Estimates, from a fitted model

ML-estimated volume per atom [Å³ per atom]:
NdCr<sub>2</sub>AgO<sub>8</sub>, 13.78
Cd<sub>3</sub>TiRu<sub>2</sub>O<sub>9</sub>, 11.53
Li2SrSb2O7, 11.65
NbAg7Se6, 22.7
Si10Os3SF10, 16.18